Properties predicted by machine learning for real and hypothetical materials (not first-principles results)

YCo3Ge2 (P6/mmm); ML-r²SCAN; plasma frequency: 3.4 eV
ZnTiAs(PO$_{4}$)$_{3}$ (Cc, monoclinic); ML-r2SCAN+U; hole mass: 4 m_e